Machine-learning estimates, not calculations

Task: estimate the ML-estimated r2SCAN+rVV10 result for a ScB2(11-20)/HfW2(100) junction.
Answer: separation work 5.5 J m⁻²

Task: estimate the ML-estimated r2SCAN+rVV10 result for P6322 Ni3N(0001) on R-3m KErTe2(0001) (remark: this method failed a lab check: work of separation).
Answer: separation work 0.6 J m⁻²

Q: What does ML-estimated r2SCAN+rVV10 give for a Ge2ON2(100)/GdTaO4(010) junction?
A: The separation work is 1.8 J m⁻².

Task: estimate the ML-estimated r2SCAN+rVV10 result for a ZrRh3(110)/PtIn2(111) junction.
Answer: separation work 3.3 J m⁻²